SrCu9Sn4 (P63/mcm)
functional: ML-r2SCAN
estimated energy band gap: 0.00 eV

Sc3GeC2 (P-3m1)
functional: ML-r2SCAN
estimated energy band gap: 0.00 eV

NiHf2O2 (P-3m1)
functional: ML-r2SCAN
estimated energy band gap: 0.00 eV

AuSnSbSe3 (P-1)
functional: ML-r²SCAN+rVV10
estimated energy band gap: 0.74 eV

Pd2Bi3Te (P-3m1)
functional: ML-r²SCAN+rVV10
estimated energy band gap: 0.00 eV

Zr3NiRhCuAl3 (P-6)
functional: ML-r2SCAN
estimated energy band gap: 0.00 eV

Sr5Y6Ti9O20 (P21)
functional: ML-r²SCAN+U
estimated energy band gap: 0.39 eV

Ra2Yb(LaO3)2 (P42/mmc)
functional: ML-r2SCAN
estimated energy band gap: 0.00 eV

Ga2SiB2O8 (P21/c)
functional: ML-r2SCAN
estimated energy band gap: 4.97 eV

CrPt4As (C2/m)
functional: ML-r2SCAN
estimated energy band gap: 0.00 eV

La3Ni3Al (P63/m)
functional: ML-r2SCAN
estimated energy band gap: 0.00 eV

HfPtCu2Ga2 (P-6m2)
functional: ML-r2SCAN
estimated energy band gap: 0.00 eV

K2Th2Te4PbSe2 (P-1)
functional: ML-optB86b-vdW
estimated energy band gap: 1.44 eV

TbRh2Cu (P4/mmm)
functional: ML-r2SCAN
remark: 4f levels left out
estimated energy band gap: 0.00 eV

GaZr6N3 (P21/m)
functional: ML-LDA
estimated energy band gap: 0.00 eV

Ca4Pt3Br (Pmm2)
functional: ML-r2SCAN
estimated energy band gap: 0.00 eV